# Machine-learning estimates for possibly hypothetical materials (not calculations)

We ran ML-DFT-r2SCAN on Ni₂Pt₆Au in C2/m and found that its bulk modulus is 228 GPa.
When NbCr2B3 in P-1 is calculated with ML-DFT-r2SCAN, the bulk modulus is 246 GPa.